Source of all values: a machine-learned model estimating the named method's output, not calculations or measurements. Some random noise has been added.

The work of separation after relaxation that ML-r2SCAN+rVV10 assigns to the interface between aluminum(001) and lanthanum scandate (100) containing chlorine at a dose of 3.3e14 cm^-2 (remark: this method failed a lab check: a work of adhesion's change between two substrates) is 1.2 J/m^2.
Property: binding energy of the complex for neutral defects (energy cost of separating the pair); system: strontium on the germanium site complexed with a hydrogen interstitial (Sr_Ge–H_i) in zincblende SiGe (atomically ordered alloy); ML-HSE06 value: 2.5 eV.
For an interstitial platinum atom at the Nb3Ga2 (relaxed from COD 1523839)/silicon(110) interface (remark: an idealized interface), the segregation energy per dopant atom at the ML-r2SCAN level of theory is -2.7 eV.
Based on ML-r2SCAN, the relaxed work of separation for the platinum(111)/lanthanum oxide (0001) interface after the addition of 6.4 atoms of oxygen per square nanometre (remark: not checked against measurements) is estimated at 1.08 J/m^2.
Estimated association energy (neutral pair from neutral constituents, positive if bound) for the Scᵢ–Au_Sn pair in rutile tin dioxide (P4₂/mnm, tetragonal) (ML-HSE06): 3.9 eV.
If you need the minimum segregation energy (interface minus semiconductor interior, at the most favourable site) for a-HfSiO4 on silicon(100) with an extra oxygen atom between lattice sites at the interface (remark: an idealized interface; a learned potential made the glass), ML-r2SCAN gives -0.9 eV.
For the osmium(0001)/tetragonal zirconia-structured hafnium oxide (101) stack with aluminum at an areal density of 8.9 nm^-2 between the layers (remark: this method failed a lab check: a work of adhesion's change between two substrates), the relaxed film-substrate work of separation expected from ML-r2SCAN+rVV10 is about 1.9 J/m^2.
The table lists the ML-HSE06 pair binding energy (> 0 is attractive) for neutral defects for the Co$_{\mathrm{Si}}$-Ti$_{\mathrm{i}}$ complex in Si as 2.29 eV.
In ML-r2SCAN, the segregation energy per dopant atom associated with sulfur at an interstitial site at the interface between tantalum (bcc) and silicon(100) (remark: an idealized interface) is -2.37 eV.
In the ML-r2SCAN description of nitrogen on the Si sublattice in the interfacial region of cadmium/silicon(111) (remark: an idealized interface), the segregation energy (negative when the best interface site is more stable than a site inside the semiconductor) is -1.81 eV.
As for an adsorbed hydrogen atom with a single vanadium adatom as its nearest neighbour in monolayer tungsten diselenide, the complex binding energy (sum of the two neutral formation energies minus that of the neutral pair) with ML-HSE06 comes out at about 1.10 eV.
For a film of niobium(110) on dimolybdenum carbide (111) with carbon at a coverage of 0.46 ML at the interface (remark: this method has passed no lab check, and failed one on pairs that react), the separation energy per unit area (after relaxation, impurity kept on the side that minimizes the energy) at the ML-r2SCAN+rVV10 level of theory is 3.87 J/m^2.
Turning to phosphorus on the Se sublattice with oxygen at a site normally held by Se as its nearest neighbour in monolayer tungsten diselenide (remark: all defects neutral), the ML-HSE06 binding energy amounts to 0.6 eV.
Within the ML-HSE06 approximation, the binding energy of the added interstitial for the Al_i defect added to the Te3V complex in diamond-cubic germanium (Fd-3m, no. 227) (remark: all defects neutral) takes the value about 1.2 eV.
